- SrCuSF in P4/nmm, tetragonal, La_{Sr}, in the growth limit that most favours this defect: ML-r²SCAN with HSE06 band edges (remark: further charges may be stable) formation energy with the Fermi level at midgap 0.93 eV